ML-r2SCAN+U predicts that CuFeO(VO4) (No. 62) has a vibrational Helmholtz free energy at 298 K of 45 meV per atom.
ML-DFT-r2SCAN gives Cd14SnSe16 (No. 8) a vibrational Helmholtz free energy at 298 K of -55 meV per atom.
ML-r2SCAN+U predicts that Ba(VO)2(BiO4)2 (No. 2) has a vibrational Helmholtz free energy at 298 K of 26 meV per atom.
ML-DFT-r2SCAN predicts that Ba4Al6O12S (No. 217) has a vibrational Helmholtz free energy at 298 K of 39 meV per atom.